Surrogate-model predictions

ML-r2SCAN+rVV10 gives Fm-3m Au(100) on P6422 TaSi2(0001) a work per unit area to separate the interface into two free surfaces of 2.94 J m⁻².
ML-r2SCAN+rVV10 gives P-421c Pd4S(110) on P6/mmm YGa2(0001) a work per unit area to separate the interface into two free surfaces of 3.97 J m⁻².
ML-r2SCAN+rVV10 predicts that P4/mbm YB4(110) on Im-3m V(100) has a work per unit area to separate the interface into two free surfaces of 4.5 J m⁻².
ML-r2SCAN+rVV10 predicts that rhombohedral IrF3(10-14) grown on cubic K2SnCl6(110) has a work per unit area to separate the interface into two free surfaces of 1.2 J m⁻².